Surrogate-model predictions

Compound; Functional; Work of separation [J/m²]
C15 YNi2(111)/Mn5Si3-type Y5Si3(0001); ML-estimated r2SCAN+rVV10; 3.21
Pm-3m PrMg(100) on I41md NbAs(001); ML-estimated r2SCAN+rVV10; 2.88